Estimates for ideal, clean interfaces

surrogate r2SCAN+rVV10 run on W (110) [Im-3m]/tetragonal Na4OI2 (001) (remark: this method failed a lab check: work of separation) finished: work of separation = 0.5 J/m2
surrogate r2SCAN+rVV10 run on rhombohedral RbDyO2 (10-11)/tetragonal MnO2 (101) finished: work of separation = 1.4 J/m2